Machine-learning estimates, not calculations

Fm-3m K2S(110) on P-43m Cu3NbS4(100) was studied in ML-estimated r²SCAN+rVV10, where its ideal work of separation equals 0.95 J/m².
Within ML-estimated r²SCAN+rVV10, a Ta₂GaC(0001) (P6₃/mmc)/Pt₃Ge(101) (I4/mcm) stack is found to have an ideal work of separation of 5.35 J/m².
Within ML-estimated r²SCAN+rVV10, I4/mmm ZrAl3(101) on Immm RbO(011) (remark: this method failed a lab check: work of separation) is found to have an ideal work of separation of 0.41 J/m².
a TbMg(100) (Pm3̄m)/Sr₃Ti₂O₇(001) (I4/mmm) stack was studied in ML-estimated r²SCAN+rVV10 (remark: this method failed a lab check: work of separation), where its ideal work of separation equals 2.34 J/m².
a MgAg(111) (Pm3̄m)/lead iodide (0001) (P6₃mc) stack was studied in ML-estimated r²SCAN+rVV10 (remark: this method failed a lab check: work of separation), where its ideal work of separation equals 0.33 J/m².
a titanium disilicide (010) (Fddd)/molybdenum dioxide (101) (P4₂/mnm) stack was studied in ML-estimated r²SCAN+rVV10, where its ideal work of separation equals 2.37 J/m².
I4/mmm Hf3Te2(001) on Pm-3m PrMg(100) was studied in ML-estimated r²SCAN+rVV10, where its ideal work of separation equals 1.1 J/m².
a Ti₃O(101̄1) (P3̄1c)/molybdenum(110) (Im3̄m) stack was studied in ML-estimated r²SCAN+rVV10, where its ideal work of separation equals 4.4 J/m².
Within ML-estimated r²SCAN+rVV10, a cesium fluoride (110) (Fm3̄m)/potassium zinc fluoride (100) (Pm3̄m) stack is found to have an ideal work of separation of 0.64 J/m².
the SnO2-terminated cubic perovskite-type barium stannate (001)/osmium(0001) interface was studied in ML-estimated r²SCAN+rVV10 (remark: this method failed a lab check: a work of adhesion's change between two substrates), where its ideal work of separation equals 2.29 J/m².
I-42d CuGaSe2(110) on Pbam Bi2Al4O9(100) was studied in ML-estimated r²SCAN+rVV10, where its ideal work of separation equals 0.5 J/m².
Within ML-estimated r²SCAN+rVV10, a nickel subsulfide (011̄2) (R32)/zinc oxide (112̄0) (P6₃mc) stack (remark: this method failed a lab check: work of separation) is found to have an ideal work of separation of 1.47 J/m².
P63/mmc PtSb(10-11) on I41/a SrAu2O4(112) was studied in ML-estimated r²SCAN+rVV10 (remark: this method failed a lab check: work of separation), where its ideal work of separation equals 1.95 J/m².
Within ML-estimated r²SCAN+rVV10, Cmcm ZrSi2(001) on P42/mnm RuO2(100) is found to have an ideal work of separation of 4.14 J/m².
a thallium chloride (110) (Pm3̄m)/GST124(0001) (R3̄m) stack was studied in ML-estimated r²SCAN+rVV10, where its ideal work of separation equals 0.31 J/m².
Within ML-estimated r²SCAN+rVV10, a HfIr₃(111) (Pm3̄m)/Ti₈C₅(0001) (R3̄m) stack is found to have an ideal work of separation of 5.61 J/m².
Within ML-estimated r²SCAN+rVV10, a ScPd₃(100) (Pm3̄m)/trinickel silicide (100) (Pm3̄m) stack is found to have an ideal work of separation of 4.22 J/m².
Within ML-estimated r²SCAN+rVV10, a lead telluride (110) (Fm3̄m)/HfGeTe₄(010) (Cmc2₁) stack is found to have an ideal work of separation of 0.27 J/m².
Within ML-estimated r²SCAN+rVV10, a thorium monotelluride (111) (Pm3̄m)/CaAg(010) (Cmcm) stack is found to have an ideal work of separation of 1.23 J/m².
Cmcm ZrTe5(010) on P63/mmc Ti2AlC(0001) was studied in ML-estimated r²SCAN+rVV10, where its ideal work of separation equals 2.39 J/m².
Pt(111) on Ta2C(0001) (anti-CdI2 structure) was studied in ML-estimated r²SCAN+rVV10 (remark: this method has passed no lab check, and failed one on pairs that react), where its ideal work of separation equals 6.23 J/m².
a Co₂Al₉(101) (P2₁/c)/KPrO₂(0001) (R3̄m) stack was studied in ML-estimated r²SCAN+rVV10 (remark: this method failed a lab check: work of separation), where its ideal work of separation equals 0.58 J/m².
a Zr₂InN(0001) (P6₃/mmc)/HfIr₃(100) (Pm3̄m) stack was studied in ML-estimated r²SCAN+rVV10, where its ideal work of separation equals 6.49 J/m².
a ScNi₂(110) (Fd3̄m)/titanium aluminide (110) (P4/mmm) stack was studied in ML-estimated r²SCAN+rVV10, where its ideal work of separation equals 3.9 J/m².